Machine-learning estimates, not calculations

formula  space group  system  method  result
bromellite (BeO)  -  W at a Be site beside As substituting for O  ML-predicted HSE06  neutral binding energy 4.5 eV
zinc-blende InP  -  lutetium substituting for indium next to substitutional phosphorus on the indium sublattice  estimated HSE06  binding energy in the neutral charge state 0.23 eV
silicon  -  Au_Si-Au_Si pair  ML-HSE06  binding energy (positive if they attract) (Fermi level at mid-gap) 1.57 eV
InGaZnO4  P2/m  complex of substitutional Al on the Zn sublattice and interstitial Be, an ordered alloy  surrogate HSE06  binding energy of the neutral pair -0.86 eV
hafnon (HfSiO4)  -  single La atom replacing Hf paired with In on the Hf sublattice at nearest-neighbour distance  ML-estimated HSE06  pair binding energy (In_Hf(-1) + La_Hf(-1) → In_Hf–La_Hf(-2)) -0.29 eV
h-BN  -  As_N-Ta_B pair  ML-estimated HSE06  defect-pair binding energy for As_N(0) + Ta_B(+1) → As_N–Ta_B(+1) 1.37 eV
monoclinic HfO2  -  Cu interstitial paired with an O_i interstitial  estimated HSE06  binding energy for E_F pinned at the conduction band's bottom 0.13 eV
wurtzite AlN  -  S occupying one N site adjacent to Mo occupying one Al site  ML-estimated HSE06  energy lowering upon pairing, Mo_Al(-1) + S_N(0) → Mo_Al–S_N(-1) 1.72 eV
diamond-cubic Ge  Fd-3m  complex of substitutional Bi on the Ge sublattice and a Cu_i interstitial  ML-HSE06  neutral binding energy -0.04 eV
zinc-blende GaAs  -  nearest-neighbor pair of substitutional Mo on the Ga sublattice and a Cu atom occupying a Ga site  ML-estimated HSE06  binding energy when E_F lies at the conduction band's bottom -0.03 eV
alpha-Al2O3  R-3c  Ga on Al's site next to Sc on Al's site  ML-HSE06  binding energy of the +1 complex 0.08 eV
β-Ga2O3  -  Ba on Ga's site next to interstitial Ga  surrogate HSE06  binding energy (positive if they attract) (Fermi level at mid-gap) 1.77 eV